# Estimates from a network trained on simulations for real and hypothetical materials (not simulated directly)

ML-r2SCAN+rVV10 with HSE06 band edges predicts that a Cu monovacancy in Cu₂Al₂Te₃Au [C2] (in the growth that favours it most) (remark: further charges may be stable) has a formation energy with Fermi level in mid gap of -0.30 eV.

an ML model of the study of a defect (r2SCAN, against HSE06's band edges) predicts that interstitial Zn in α-BiTaO₄ (remark: further charges may be stable) has a defect's formation energy in mid-gap, under the growth that favours it of 0.62 eV.

ML-r2SCAN with HSE06 band edges predicts that a Ga monovacancy in GaVO₄ [P1̄] (in the growth that favours it most) (remark: further charges may be stable) has a formation energy with Fermi level in mid gap of 3.95 eV.

ML-r2SCAN with HSE06 band edges gives a Mg substitutional on Tb in Tb₃CuSnS₇ [P6₃] (in the growth that favours it most) (remark: further charges may be stable) a formation energy with Fermi level in mid gap of 0.99 eV.

ML-r2SCAN with HSE06 band edges predicts that interstitial V in MgBe2V2O8 [P-3] (in the growth that favours it most) (remark: further charges may be stable) has a formation energy with Fermi level in mid gap of 1.30 eV.

ML-r2SCAN with HSE06 band edges predicts that interstitial Ca in Ca₂ZrO₄ [Pbam] (in the growth that favours it most) (remark: further charges may be stable) has a formation energy with Fermi level in mid gap of 0.84 eV.

an ML model of the study of a defect (r2SCAN+rVV10, against HSE06's band edges) predicts that N on O's site in TiSnO3 [R-3] (remark: further charges may be stable) has a defect's formation energy in mid-gap, under the growth that favours it of 1.26 eV.

ML-r2SCAN with HSE06 band edges predicts that Na vacancy in NaLiMg4In2O9 [R3m] (in the growth that favours it most) (remark: further charges may be stable) has a formation energy with Fermi level in mid gap of 0.61 eV.

ML-r2SCAN with HSE06 band edges gives a Cl substitutional on O in Ca₃Ti₂O₇ [Fmm2] (in the growth that favours it most) (remark: further charges may be stable) a formation energy with Fermi level in mid gap of -0.51 eV.

ML-r2SCAN with HSE06 band edges predicts that a F substitutional on O in MgO [Fm3̄m] (in the growth that favours it most) (remark: further charges may be stable) has a formation energy with Fermi level in mid gap of -0.53 eV.

ML-r2SCAN+rVV10 with HSE06 band edges gives a Cr substitutional on In in InP [F4̄3m] (in the growth that favours it most) (remark: further charges may be stable) a formation energy with Fermi level in mid gap of 1.60 eV.

ML-r2SCAN+rVV10 with HSE06 band edges predicts that Mg on Li's site in Li2UTl2S5 [I4/m] (in the growth that favours it most) (remark: further charges may be stable) has a formation energy with Fermi level in mid gap of 0.14 eV.

ML-r2SCAN with HSE06 band edges predicts that Hf on Ca's site in BaCa(CO3)2 [P21/m] (in the growth that favours it most) (remark: further charges may be stable) has a formation energy with Fermi level in mid gap of 2.06 eV.

ML-r2SCAN+rVV10 with HSE06 band edges predicts that Y on In's site in BiIn2GaS6 [P21/m] (in the growth that favours it most) (remark: further charges may be stable) has a formation energy with Fermi level in mid gap of 0.41 eV.

ML-r2SCAN with HSE06 band edges gives interstitial O in Ba3SrCa10O14 [Cm] (in the growth that favours it most) (remark: further charges may be stable) a formation energy with Fermi level in mid gap of 1.16 eV.

ML-r2SCAN with HSE06 band edges gives a F monovacancy in Sr₃Mn₅F₂₂ [P6₃/mmc] (in the growth that favours it most) (remark: further charges may be stable) a formation energy with Fermi level in mid gap of 0.54 eV.